* Ga<sub>0.5</sub>Si<sub>0.5</sub>O<sub>1.07</sub>N<sub>0.46</sub>–GaN interface: ML-r2SCAN with hybrid band edges (remark: a learned potential made the glass; this method failed a lab check) conduction band offset (Ga<sub>0.5</sub>Si<sub>0.5</sub>O<sub>1.07</sub>N<sub>0.46</sub> relative to GaN) 1.72 eV
* Mg<sub>0.6</sub>B<sub>0.4</sub>O<sub>1.2</sub>–1L-MoTe<sub>2</sub> interface: ML-r2SCAN with hybrid band edges (remark: a learned potential made the glass; this method failed a lab check) conduction band offset (Mg<sub>0.6</sub>B<sub>0.4</sub>O<sub>1.2</sub> relative to MoTe<sub>2</sub>) 2.81 eV